# Approximate values from a learned model for possibly hypothetical materials (not calculations)

With ML-r2SCAN+rVV10 with HSE06 band edges, we obtain for Zn(0001) on Sr-ended SrZrO3(101) (orthorhombic perovskite structure) an electron barrier of 1.76 eV.
With ML-DD-r2SCANH with spin-orbit coupling, we obtain for CuCdAlS3 (C222_1, orthorhombic) an estimated band gap of 2.75 eV.